Estimates from a network trained on simulations for real and hypothetical materials (not simulated directly)

an ML model of the study of adsorption in HSE06+D4 (starting from r2SCAN's structures) run on (01-18) rhombohedral TaY3N4 surface [R-3m, #166] finished: oxygen adsorption energy E_ads at the HSE06-D4 level = -1.52 eV
ML-r2SCAN meta-GGA run on Ac3Co2SiC3 [R-3], (10-11) surface finished: r²SCAN adsorption energy of NH2 = -1.33 eV